Learned estimates of DFT results for real and hypothetical materials (not first-principles results)

We ran ML-DFT-r2SCAN on W2Nb6Rh (space group C2/m, #12) and found that its permittivity at 633 nm (ε1) is -9.6.
We ran ML-DFT-r2SCAN on LaNiIn2Fe4 (space group R-3m, #166) and found that its permittivity at 633 nm (ε1) is -3.5.
When CuAgZnGa (space group P4mm, #99) is calculated with ML-DFT-r2SCAN, the permittivity at 633 nm (ε1) is -20.8.
We ran ML-DFT-r2SCAN on Nb2VPt (space group Fm-3m) and found that its permittivity at 633 nm (ε1) is -1.3.
When ErRhPb (space group P63mc, #186) is calculated with ML-DFT-r2SCAN, the permittivity at 633 nm (ε1) is 7.3.
We ran ML-DFT-r2SCAN on Cu3Sn (space group P63/mmc) and found that its permittivity at 633 nm (ε1) is -0.9.
When lanthanum platinum borocarbide (space group I4/mmm, #139) is calculated with ML-DFT-r2SCAN, the permittivity at 633 nm (ε1) is 5.7.
We ran ML-DFT-r2SCAN on HfNiMoAg (space group P4mm, #99) and found that its permittivity at 633 nm (ε1) is 5.3.
We ran ML-DFT-r2SCAN on Ca2Ti7Si2Ni4Mo2 (space group Pm, #6) and found that its permittivity at 633 nm (ε1) is 3.8.
When YSc4Ga8 (space group I4/mmm, #139) is calculated with ML-DFT-r2SCAN, the permittivity at 633 nm (ε1) is 2.7.
When SrLaPt10 (space group R3, #146) is calculated with ML-DFT-r2SCAN, the permittivity at 633 nm (ε1) is -8.5.
When Sc3Ni8Si (space group R3m, #160) is calculated with ML-DFT-r2SCAN, the permittivity at 633 nm (ε1) is -5.4.
We ran ML-r2SCAN+rVV10 on Pd2PS2 (space group P63/mmc) and found that its permittivity at 633 nm (ε1) is 0.4.
We ran ML-DFT-r2SCAN on Ni12Ge3AsPt4 (space group Cmm2) and found that its permittivity at 633 nm (ε1) is -6.9.
We ran ML-DFT-r2SCAN on SrCu3Ga (space group Imma, #74) and found that its permittivity at 633 nm (ε1) is -10.5.
We ran ML-DFT-r2SCAN on Sr5Co4Mn (space group P4/mmm, #123) and found that its permittivity at 633 nm (ε1) is -0.4.